compound	space group	method	direct optical absorption onset E_onset at 1 μm⁻¹ [eV]
AgAlAs2S6	Fdd2	ML-r2SCAN shifted to the HSE06 gap	2.8